Estimated by a model fitted to DFT

Within ML-estimated HSE06, one Te atom in place of a host O atom paired with substitutional Ag on the Zr site at nearest-neighbour distance in monoclinic ZrO2 is found to have a fixed-charge binding energy (q = +1) of 3.37 eV.
Within ML-estimated HSE06, an extra Be atom between lattice sites in the first coordination shell of Y at a site normally held by Si in alpha-quartz SiO2 (remark: shallow levels aren't counted) is found to have a +2/+1 transition level relative to the CBM (downward) of 7.68 eV.
Within estimated HSE06, a vacant O site next to a Mn_i interstitial in monoclinic HfO2 (remark: shallow levels aren't counted) is found to have a CBM-referenced depth of ε(-2/-3) of 0.1 eV.
Within surrogate HSE06, substitutional scandium on the indium sublattice next to a tantalum atom occupying an indium site in bixbyite In2O3 is found to have a stabilization energy of the pair in Sc_In(0) + Ta_In(+2) → Sc_In–Ta_In(+2) of 0.15 eV.
Within surrogate HSE06, Li on B's site next to a vacancy of N in bulk hexagonal BN is found to have an association energy for Li_B(+1) + v_N(+1) → Li_B–v_N(+2) of 2.97 eV.
The Ti_Ga-N_i complex in β-Ga2O3 was studied in surrogate HSE06 (remark: shallow levels aren't counted), where its thermodynamic charge transition level (+3/+2) from the valence band equals 0.72 eV.
Within ML-HSE06, Be on C's site next to Bi on C's site in diamond is found to have a pair binding energy for a Fermi level at mid-gap of 3.54 eV.
The In_Zn-Mg_Zn pair in wurtzite ZnO (P63mc) was studied in estimated HSE06, where its binding energy (positive if they attract) (In_Zn(+1) + Mg_Zn(0) → In_Zn–Mg_Zn(+1)) equals -0.01 eV.
Within estimated HSE06, the F_O-K_i complex in bixbyite Y2O3 (remark: shallow levels aren't counted) is found to have a location of ε(0/-1) above the valence band edge of 5.65 eV.
A single Ta atom replacing Hf in the first coordination shell of the Lu_Zr substitutional defect in HfZrO4 (Pc) (an ordered alloy) was studied in ML-HSE06, where its binding energy, neutral complex from neutral partners equals 4.3 eV.
The B_Be-C_i pair in wurtzite BeO was studied in ML-HSE06, where its complex binding energy for total charge -1 equals 3.62 eV.
Within ML-predicted HSE06, a nearest-neighbor pair of O replacing a N atom and a Mn_Si substitution in β-Si3N4 is found to have a binding energy (positive if they attract) (Mn_Si(-2) + O_N(-1) → Mn_Si–O_N(-3)) of -0.07 eV.
Within ML-HSE06, the -1 state of diffusing N interstitials in YF3 (Pnma) (orthorhombic) is found to have a kinetic barrier to long-range diffusion of 0.94 eV.
K(Si) diffusing via V(Si) [+1] in 3C-SiC was studied in surrogate r2SCAN, where its migration barrier equals 5.1 eV.
The O_i defect next to substitutional Li on the Ga site in wurtzite GaN (P63mc) was studied in surrogate HSE06, where its fixed-charge binding energy (q = 0) equals 2.05 eV.
The 1NN complex of a single O vacancy with the Li-on-Al substitution in α-Al2O3 (R-3c) was studied in estimated HSE06 (remark: shallow levels aren't counted), where its -1/-2 level, VBM-referenced equals 5.27 eV.